Values estimated by a neural network for materials that may not exist:

[ML-r2SCAN+rVV10] BaSr2Al3SnBi2 (Pmm2): mean interband ε2 from 800 to 2500 nm = 16.3
[ML-DFT-r2SCAN] Ta5Mn8SiC2 (C2/c): elastic constant (C66) = 131.8 GPa
[ML-DFT-r2SCAN] Hf3Ga7Sn6Ru8 (P4222): lowest plasma frequency = 1.03 eV
[ML-r2SCAN+rVV10] Ho3InTe20 (Cm): electron density of states mass = 0.81 m_e